Machine-learning estimates for known or invented materials:

Ca$_2$AgO$_2$Br(0001) surface (space group R-3m, No. 166) was studied in ML-r²SCAN, where its ionization potential equals 6.7 eV.

Within ML-r²SCAN+U, a neutral O vacancy in Nb4MoO13 (space group P1) (O-rich) is found to have an energy of formation of 3.3 eV.